Source of all values: a machine-learned model estimating the named method's output, not calculations or measurements. Some random noise has been added.

The ML-estimated r2SCAN functional places the interface segregation energy for the N_i defect where YPt3 meets Ge(111) (remark: an idealized interface) at -2.1 eV.
Density functional theory with ML-estimated r2SCAN puts the best-site segregation energy (interface minus semiconductor interior) for In substituting for Si at the interface of IrGa on Si(111) (remark: an idealized interface) at -1.5 eV.
In ML-estimated r2SCAN, the segregation energy (energy change on moving the dopant from inside the semiconductor to its most stable interface site) associated with substitutional Sb on the Si site placed at the Sc5Si3-on-SiGe(001) interface (remark: an idealized interface) is -1.0 eV.
Applied to a single Zn interstitial where Cu3Se2 meets Si(110) (remark: an idealized interface), ML-estimated r2SCAN gives the segregation energy per atom (most stable interface position minus a position inside the semiconductor) as -2.6 eV.
The table lists the ML-estimated r2SCAN interfacial segregation energy (energy at the preferred interface site, taking the semiconductor interior as zero) for substitutional Zn on the Si site at the interface between BaSi and Si(001) (remark: an idealized interface) as -1.9 eV.
The predicted best-site segregation energy for Zr at an interstitial site placed at the Pb-on-SiGe(001) interface (remark: an idealized interface), using ML-estimated r2SCAN, is -1.7 eV.
Checked the ML-estimated r2SCAN interfacial segregation energy (energy at the preferred interface site, taking the semiconductor interior as zero) for substitutional Te on the Si site at an interface site in the ZrSi (FeB type)/Si(110) stack (remark: an idealized interface) and got -1.8 eV.
For reference, the ML-estimated r2SCAN solute segregation energy (energy with the dopant at its preferred interface site less that with it in the semiconductor) for an extra Nb atom between lattice sites at the junction of VSi2 (CrSi2 type) and SiGe(001) (remark: an idealized interface) is -3.19 eV.
The ML-estimated r2SCAN result for the segregation energy per atom (most stable interface position minus a position inside the semiconductor) of the Pt2Si/Si(111) interface with one Al atom in place of a host Si atom (remark: an idealized interface) is -0.9 eV.
Going by ML-estimated r2SCAN, the dopant segregation energy (positive if the dopant prefers the semiconductor interior to every interface site) for substitutional Te at the junction of YGa6 and Si(111) (remark: an idealized interface) should be -1.96 eV.
